ML estimates for materials that may not exist:

MgCu2 on InGaAs2(001) / ML-DFT (r2SCAN) / interface energy 0.42 J/m²
SiGe(100) with a Rh2Sn overlayer / ML-DFT (r2SCAN) / interface energy -0.43 J/m²
VNi2 on BeTe(001) / ML-DFT (r2SCAN) / interface energy 1.40 J/m²
CdZnTe2(001) with a Tl overlayer / ML-DFT (r2SCAN) / interface energy 0.15 J/m²
CdSe(0001) with a ScNi2 overlayer / ML-DFT (r2SCAN) / interface energy -0.29 J/m²
RhSn2 on SiGe(001) / ML-DFT (r2SCAN) / interface energy 0.74 J/m²
AlAs(110) with an IrO2 overlayer / ML-DFT (r2SCAN) / interface energy -5.03 J/m²
ErS on GaP(110) / ML-DFT (r2SCAN) / interface energy 0.36 J/m²